compound	space group	theory	elastic stiffness constant C13 [GPa]
ScTa12Ga6Fe2	#189	ML-DFT-r2SCAN	109
FeCu3Ir2Pd6	R3m	ML-DFT-r2SCAN	130
Zr6Zn5In5	#31	ML-DFT-r2SCAN	62
Ta3Fe2CuPd12	R3m	ML-DFT-r2SCAN	131
BaPdTe2O7	#40	ML-DFT-r2SCAN	40
Sc4Co4CuGe5	#189	ML-DFT-r2SCAN	78
MgSe (magnesium selenide)	#186	ML-r2SCAN+rVV10	35
ScPt7Sn2	#139	ML-DFT-r2SCAN	153
Co2Mo2P6WF	#123	ML-DFT-r2SCAN	97
MnPt6Sn	P4/mmm	ML-DFT-r2SCAN	189
Sr3Sc2O7	#139	ML-DFT-r2SCAN	75
YCuAs2	#129	ML-DFT-r2SCAN	61
Er3S2Cl5	#62	ML-DFT-r2SCAN	29
Rh5Al6	#71	ML-DFT-r2SCAN	122
Cu2Hf3O8	#31	ML-r2SCAN+U and PBEsol+U	110
BaMg3Zn8	#156	ML-DFT-r2SCAN	32
CuPtSbS3	#10	ML-DFT-r2SCAN	41
Li14AgHgO8	C2/m	ML-DFT-r2SCAN	36
Sr2Pd6SiP	#166	ML-DFT-r2SCAN	87
ScZrPt2SnBi	#115	ML-DFT-r2SCAN	93
Ca56GeB21W	#155	ML-DFT-r2SCAN	15
Ra3SrHf12O4	#8	ML-DFT-r2SCAN	39
V2AlB2	#127	ML-DFT-r2SCAN	136
Pd2S	#123	ML-r2SCAN+rVV10	107
La9Mg2ScZn4	#166	ML-DFT-r2SCAN	19
PuMnNiIr3Rh4	Pmmm	ML-DFT-r2SCAN	163
NaAs2S3	#164	ML-DFT-r2SCAN	14
La4Al2Ru	I-42d	ML-DFT-r2SCAN	33
Hf4ZrN4	I4/m	ML-DFT-r2SCAN	144
CoRh2Ga3	P4/mmm	ML-DFT-r2SCAN	154
Sr3P4	Pbam	ML-DFT-r2SCAN	26
RuPd2Pt8	#12	ML-DFT-r2SCAN	185